{"compound": "Zn2GaAl8", "space_group": "Pmc21", "method": "ML-r²SCAN", "E_coh per atom [eV per atom]": 3.1}
{"compound": "YPdGe2", "space_group": "Pmmn", "method": "ML-r2SCAN+rVV10", "E_coh per atom [eV per atom]": 5.1}
{"compound": "CsAcMo2O8", "space_group": "P-3m1", "method": "ML-r²SCAN", "E_coh per atom [eV per atom]": 5.8}
{"compound": "CsCoPdF5", "space_group": "Imma", "method": "ML-r²SCAN", "E_coh per atom [eV per atom]": 3.9}
{"compound": "CsRuTeCa6", "space_group": "Imma", "method": "ML-r²SCAN", "E_coh per atom [eV per atom]": 2.8}
{"compound": "Mg6Pd5Al", "space_group": "Immm", "method": "ML-r²SCAN", "E_coh per atom [eV per atom]": 3.5}
{"compound": "Np2Sc9PoN4O7", "space_group": "P3m1", "method": "ML-r²SCAN", "E_coh per atom [eV per atom]": 6.5}
{"compound": "MgRuSn2", "space_group": "Fm-3m", "method": "ML-r²SCAN", "E_coh per atom [eV per atom]": 3.7}
{"compound": "TlCuHfS3", "space_group": "Cmcm", "method": "ML-r²SCAN", "E_coh per atom [eV per atom]": 4.7}
{"compound": "In2Ge3As4", "space_group": "Pma2", "method": "ML-r²SCAN", "E_coh per atom [eV per atom]": 3.2}
{"compound": "C18O16Br2N4", "space_group": "P21/c", "method": "ML-r2SCAN+rVV10", "E_coh per atom [eV per atom]": 5.4}
{"compound": "CaCu5In", "space_group": "Pnma", "method": "ML-r²SCAN", "E_coh per atom [eV per atom]": 3.5}
{"compound": "Be3Rh2I12", "space_group": "P622", "method": "ML-r²SCAN", "E_coh per atom [eV per atom]": 2.7}
{"compound": "AlFe4B8Mo4Rh7", "space_group": "I-42m", "method": "ML-r²SCAN", "E_coh per atom [eV per atom]": 5.9}
{"compound": "Ba2Nb2O7", "space_group": "Pnma", "method": "ML-r²SCAN", "E_coh per atom [eV per atom]": 6.5}
{"compound": "Mg2SnBr6", "space_group": "R-3m", "method": "ML-r2SCAN+rVV10", "E_coh per atom [eV per atom]": 3.1}